Approximate values from a learned model for real and hypothetical materials (not first-principles results)

With ML-DFT (r2SCAN), we obtain for Os10CoAl2Y14Sr2 [P4/mmm, tetragonal] a reflectance (450 nm) of 42 %.
With ML-r2SCAN+rVV10 with HSE06 band edges, we obtain for F substituting for S in ordered CdTe0.75S0.25 [Pmn21, orthorhombic] (growth conditions most conducive to defect formation) (remark: further charges may be stable) a formation energy with Fermi level at valence band top (charge -1) of 2.6 eV.